compound, space group, case, method, remark, result
"LaSc₀.₂₅Al₀.₇₅O₃/Sr₀.₅Ba₀.₅ZrO₃ heterostructure, coherently strained to (001)-oriented LaGa₀.₂₅In₀.₇₅O₃", -, -, an ML model of a dielectric-dependent hybrid+SOC, this method failed a lab check, band offset CBM(second layer) − CBM(first layer) -0.72 eV
amorphous Si77Y14Al9 oxynitride with 12% N, -, -, an ML model of a learned potential, -, specific mass 2.78 g cm⁻³
lithium thallium fluoride LiTl₄F₅, No. 2, "(010) facet, from the bulk band edges", ML-DFT-r2SCAN, -, ionization energy 5.38 eV
YRh3Sn2, P6/mmm, -, ML-DFT-r2SCAN, -, modulus of rigidity (G) 73 GPa
Sb₄₆Ge₁₀Se₄₄ glass, -, -, ML-r²SCAN with HSE06's shift, a learned potential made the glass; this method failed a lab check, estimated E_Tauc 0.69 eV
magnesium mercury telluride MgHg₃Te₄, No. 215, ytterbium on the magnesium site, ML-DFT-HSE06, further charges may be stable, donor level (1+/0) above E_v 0.27 eV
Sr2Si, Pnma, "(001) surface, from the bulk band edges", ML-DFT-HSE06, -, ionization energy 2.52 eV
monolayer SnS on Ru(11-20), -, -, ML-r²SCAN+rVV10, -, work of separation without relaxation 4.32 J/m^2
Rb₂SiTe₅, No. 140, "silicon vacancy migration, ion charge: 1, path: the easiest", ML-r²SCAN on a learned potential's paths, -, migration barrier 1.02 eV
Ru(0001) on a NaTaO₃(010) substrate, -, -, ML-r²SCAN+rVV10 with HSE06 band edges, -, Schottky barrier to the conduction band 0.47 eV
34.4Al₂O₃–43.8HfO₂–21.9La₂O₃ glass (mol%), -, -, ML-r²SCAN+rVV10, a learned potential made the glass, gravimetric density 6.07 g cm⁻³
Y4GeAs2S, P2/m, -, ML-DFT-r2SCAN, -, plasma energy ħω_p 2.09 eV
"V₃Bi/a-Al₂O₃ interface, interfacial oxygen 4.5 nm⁻²", -, -, ML-DFT-r2SCAN, a learned potential made the glass; this method failed a lab check, EWF 4.40 eV
intermetallic La₆MgGa₅, No. 65, -, ML-DFT-r2SCAN, -, formation energy per atom -0.54 eV/atom
monolayer SnO on Sb(0001), -, -, ML-r²SCAN+rVV10 with HSE06 band edges, this method failed a lab check, Schottky barrier to the conduction band 1.86 eV
Cd(0001) on a HfGeO₄(112) substrate, -, -, ML-r²SCAN+rVV10, this method failed a lab check, separation work 1.16 J/m^2
Ge₅₈Sb₂₀S₁₇Se₅ glass, -, -, ML-r²SCAN+D3, a learned potential made the glass, estimated electronic gap not counting tail states 1.17 eV
"β-Al₁.₂₅In₀.₅Ga₀.₂₅O₃/β-AlGa₀.₅In₀.₅O₃ heterostructure, coherently strained to (001)-oriented β-Al₀.₅In₀.₅GaO₃", -, -, an ML model of a dielectric-dependent hybrid+SOC, this method failed a lab check, band offset VBM(first layer) − VBM(second layer) -0.12 eV
CdGe₂O₅, No. 2, (100) facet, ML-DFT-r2SCAN, -, ionization energy 7.28 eV
P₁₄H₁₄HgN₄S₂, No. 14, -, ML-r²SCAN+rVV10, -, effective mass (holes) 3.8 m_0
lithium nickel oxide Li₄Ni₉O₁₁, No. 166, "O/Ni site exchange, charge: 0", ML-DFT-r2SCAN, -, total energy change on exchanging the positions of two nearby atoms 7.30 eV
amorphous Si72Ta25Zr3 oxide, -, -, ML-r²SCAN with HSE06's shift, a learned potential made the glass; this method failed a lab check, estimated E_Tauc 5.40 eV
"SrZrO₃/AgNbO₃ heterostructure, coherently strained to (001)-oriented Ba₀.₅Sr₀.₅HfO₃", -, -, an ML model of a dielectric-dependent hybrid+SOC, this method failed a lab check, band offset CBM(second layer) − CBM(first layer) -2.44 eV
bismuth telluride Bi₄Te, No. 156, -, ML-r²SCAN+rVV10, -, modulus of rigidity (G) 16.7 GPa